Rough figures, taken from calculations and perturbed at random

approximate hybrid DFT (HSE06) gives H at an interstitial site next to H at an interstitial site (H$_{i}$–H$_{i}$) in quartz-type GeO$_{2}$ (remark: the host may rearrange around H_i(-1)) a pairing energy (isolated defects minus complex) for (H$_{i}$-H$_{i}$)$^{0}$ formed from H$_{i}^{-}$ + H$_{i}^{+}$ of 1.76 eV.

approximate hybrid DFT (HSE06) gives a Ca-on-Ga substitution next to a B-on-Ga substitution (Ca$_{Ga}$–B$_{Ga}$) in wurtzite GaN a pairing energy (isolated defects minus complex) for (B$_{Ga}$-Ca$_{Ga}$)$^{+}$ formed from B$_{Ga}^{+}$ + Ca$_{Ga}^{0}$ of 0.47 eV.

approximate hybrid DFT (HSE06) predicts that an Al monovacancy next to a Be-on-Al substitution (V$_{Al}$–Be$_{Al}$) in 2H-AlN (remark: Be_Al–v_Al can rearrange into a lower defect; v_Al can rearrange into a lower defect) has a pairing energy (isolated defects minus complex) for (Be$_{Al}$-V$_{Al}$)$^{2-}$ formed from Be$_{Al}^{-}$ + V$_{Al}^{-}$ of -0.19 eV.

approximate hybrid DFT (HSE06) predicts that a Ta-on-Zr substitution next to a La-on-Zr substitution (Ta$_{Zr}$–La$_{Zr}$) in monoclinic ZrO$_{2}$ has a (−/0) defect level below the bottom of the conduction band of 0.76 eV.